compound	theory	remark	work of separation W_sep [J m-2]
W(110) on C-ended W2C(110) (ζ-Fe2N structure)	ML-r2SCAN+rVV10	this method failed a lab check	4.55
Ag(111) bonded to TaC(110)	ML-r2SCAN+rVV10	this method failed a lab check	2.63